Estimates for ideal, clean interfaces

P6_3/mmc Ti2GaC(0001) on a P-3m1 SnS2(0001) substrate by ML-r2SCAN+rVV10 (remark: this method failed a lab check: work of separation) → W_sep 4.08 J m⁻²
Pnma PtSi(101) on a F-43m GaAs(110) substrate by ML-r2SCAN+rVV10 (remark: this method failed a lab check: work of separation) → W_sep 1.41 J m⁻²